Estimates for ideal, clean interfaces

When P63/m Ti3Se4(10-10) on F-43m ScNiBi(110) is calculated with ML-predicted r2SCAN+rVV10 (remark: this method failed a lab check: work of separation), the work of separation is 1.2 J/m².

When Pnma Co2Si(101) on Cmmm Ta5B6(010) is calculated with ML-predicted r2SCAN+rVV10, the work of separation is 6.11 J/m².

We ran ML-predicted r2SCAN+rVV10 on the cubic LaPb3(100)/monoclinic ZnAs2(100) interface (remark: this method failed a lab check: work of separation) and found that its work of separation is 0.92 J/m².

We ran ML-predicted r2SCAN+rVV10 on the cubic BaNbO3(100)/tetragonal Mn2Au(110) interface and found that its work of separation is 1.64 J/m².

When P63/mmc Tm(0001) on Pbcn FeAl3Si2(001) is calculated with ML-predicted r2SCAN+rVV10, the work of separation is 3.29 J/m².

When the interface between CuPd(110) and B-terminated aluminium diboride-structured MgB2(10−14) is calculated with ML-predicted r2SCAN+rVV10 (remark: this method has passed no lab check, and failed one on pairs that react), the work of separation is 2.94 J/m².

When the cubic C(111)/SiC(110) [F-43m] interface is calculated with ML-predicted r2SCAN+rVV10, the work of separation is 5.83 J/m².

We ran ML-predicted r2SCAN+rVV10 on Fd-3m Bi2Ir2O7(100) on Fm-3m MnSe(100) (remark: this method failed a lab check: work of separation) and found that its work of separation is 1.18 J/m².

When the orthorhombic YGe(001)/hexagonal MoSe2(0001) interface is calculated with ML-predicted r2SCAN+rVV10 (remark: this method failed a lab check: work of separation), the work of separation is 0.7 J/m².

We ran ML-predicted r2SCAN+rVV10 on the hexagonal Ti(0001)/tetragonal Ti3Ge(101) interface and found that its work of separation is 4.09 J/m².

When the 3C-Ag(110)/orthorhombic SrGd2O4(001) interface is calculated with ML-predicted r2SCAN+rVV10 (remark: this method failed a lab check: work of separation), the work of separation is 0.91 J/m².

We ran ML-predicted r2SCAN+rVV10 on the orthorhombic HfTe5(010)/tetragonal TlSe(100) interface (remark: this method failed a lab check: work of separation) and found that its work of separation is 0.21 J/m².

When the cubic Fe(110)/tetragonal Ni2B(211) interface is calculated with ML-predicted r2SCAN+rVV10, the work of separation is 4.74 J/m².

When the C49 HfGe2(010)/NaCl-type HgPo(110) interface is calculated with ML-predicted r2SCAN+rVV10, the work of separation is 1.65 J/m².

When the trigonal Ta2C(0001)/hexagonal CaAgP(10-10) interface is calculated with ML-predicted r2SCAN+rVV10 (remark: this method failed a lab check: work of separation), the work of separation is 3.37 J/m².

We ran ML-predicted r2SCAN+rVV10 on the interface between Rh(111) and cuprite-structured Cu2O(111) (remark: this method failed a lab check: a work of adhesion's change between two substrates) and found that its work of separation is 2.31 J/m².

We ran ML-predicted r2SCAN+rVV10 on the cubic LaMg(110)/tetragonal Fe2B(101) interface and found that its work of separation is 2.78 J/m².

We ran ML-predicted r2SCAN+rVV10 on the cubic perovskite RbGeI3(110)/orthorhombic BiInO3(010) interface and found that its work of separation is 0.44 J/m².

We ran ML-predicted r2SCAN+rVV10 on Pm-3m LaB6(111) on Pnma SnS(100) (remark: this method failed a lab check: work of separation) and found that its work of separation is 0.53 J/m².

We ran ML-predicted r2SCAN+rVV10 on Pm-3n Mo3Si(100) on Fm-3m Tl2PtCl6(111) (remark: this method failed a lab check: work of separation) and found that its work of separation is 1.69 J/m².

We ran ML-predicted r2SCAN+rVV10 on the orthorhombic Nb5B6(010)/orthorhombic WP2(010) interface and found that its work of separation is 3.84 J/m².

We ran ML-predicted r2SCAN+rVV10 on the wurtzite-stannite Cu2MgSiS4(010)/rhombohedral KLaO2(10-14) interface and found that its work of separation is 0.45 J/m².

When the A15 Nb3Te(111)/trigonal Sm2O2S(0001) interface is calculated with ML-predicted r2SCAN+rVV10 (remark: this method failed a lab check: work of separation), the work of separation is 2 J/m².

We ran ML-predicted r2SCAN+rVV10 on the body-centered cubic Mo(110)/cubic Si(100) interface (remark: this method failed a lab check: work of separation) and found that its work of separation is 3.56 J/m².

We ran ML-predicted r2SCAN+rVV10 on Fd-3m Ge(100) on Pnma LaScO3(001) and found that its work of separation is 1.22 J/m².

When the tetragonal ZrH2(101)/rhombohedral Zr3O(10-11) interface is calculated with ML-predicted r2SCAN+rVV10, the work of separation is 2.41 J/m².

We ran ML-predicted r2SCAN+rVV10 on R-3m Y2C(10-14) on R-3m Sb2Te2Se(0001) (remark: this method failed a lab check: work of separation) and found that its work of separation is 1.89 J/m².

When the tetragonal TaMoN(001)/body-centered cubic Nb(110) interface is calculated with ML-predicted r2SCAN+rVV10, the work of separation is 2.73 J/m².

We ran ML-predicted r2SCAN+rVV10 on the face-centered cubic Rh(110)/cubic GaAs(110) interface (remark: this method failed a lab check: work of separation) and found that its work of separation is 3.05 J/m².

When P6/mmm VB2(10-11) on Ia-3 In2O3(110) is calculated with ML-predicted r2SCAN+rVV10 (remark: this method failed a lab check: work of separation), the work of separation is 1.81 J/m².

We ran ML-predicted r2SCAN+rVV10 on the interface between In(101) and Ta-terminated ε-Fe2N-structured Ta2N(10−11) (remark: this method has passed no lab check, and failed one on pairs that react) and found that its work of separation is 3.11 J/m².

We ran ML-predicted r2SCAN+rVV10 on the tetragonal VNi3(001)/cubic Rb2PtCl6(111) interface (remark: this method failed a lab check: work of separation) and found that its work of separation is 1.31 J/m².